Surrogate-model predictions

{"compound": "diamond", "system": "first-neighbour pair formed by Be on the C sublattice and Au at a site normally held by C", "method": "surrogate HSE06", "remark": "shallow levels aren't counted", "depth of the -2/-3 level below the CBM [eV]": 0.26}
{"compound": "Hf0.5Zr0.5O2 in hafnia's polar orthorhombic form, with Hf and Zr in alternate (001) planes", "system": "Ca on Zr's site next to W on Hf's site", "method": "surrogate HSE06", "remark": "shallow levels aren't counted", "transition level above valence band (-4/-5) [eV]": 5.27}